Approximate values from a learned model for materials that may not exist

* CuAu-ordered copper aluminum sulfide, substitutional phosphorus on the sulfur site: ML-r²SCAN with HSE06 band edges (remark: further charges may be stable) transition level above valence band (0/-1) 1.10 eV
* ordered Ba₀.₅Ca₀.₅Te₂ [P4/nbm], substitutional iodine on the tellurium site: ML-r²SCAN+rVV10 with HSE06 band edges (remark: further charges may be stable) transition level above valence band (0/-1) 0.25 eV
* CaS3O10 [P-421c], Se on S's site: ML-DD-RSH-CAM (remark: further charges may be stable) transition level above valence band (0/-1) 6.98 eV
* InSe2 [I-42d], interstitial In: ML-r²SCAN+rVV10 with HSE06 band edges (remark: further charges may be stable) transition level above valence band (0/-1) 1.37 eV
* Sr₂CaGe₃O₉ [C2/c], substitutional aluminum on the germanium site: ML-r²SCAN with HSE06 band edges (remark: further charges may be stable) transition level above valence band (0/-1) 1.36 eV
* MgRhAuO4 [I41/a], N on O's site: ML-HSE06 (remark: further charges may be stable) transition level above valence band (0/-1) 1.59 eV
* Na2CuO2 [Immm], Cu vacancy: ML-HSE06 (remark: further charges may be stable) transition level above valence band (0/-1) 1.25 eV
* tin(IV) nitride (Sn₃N₄) [P6₃/m], vacancy on the tin sublattice: ML-r²SCAN with HSE06 band edges (remark: further charges may be stable) transition level above valence band (0/-1) 1.72 eV
* NaTaS₅ [P6̄], tantalum-on-sulfur antisite defect: ML-r²SCAN+rVV10 with HSE06 band edges (remark: further charges may be stable) transition level above valence band (0/-1) 1.57 eV
* AgCuHgSiSe₄ [I4̄], substitutional phosphorus on the selenium site: ML-r²SCAN with HSE06 band edges (remark: further charges may be stable) transition level above valence band (0/-1) 0.37 eV
* barium germanate (BaGeO₃) [C2/c], substitutional iron on the germanium site: ML-HSE06 (remark: further charges may be stable) transition level above valence band (0/-1) 2.24 eV
* Cs4Mg3H10 [Cmce], Cu on Mg's site: ML-DD-RSH-CAM (remark: further charges may be stable) transition level above valence band (0/-1) 3.81 eV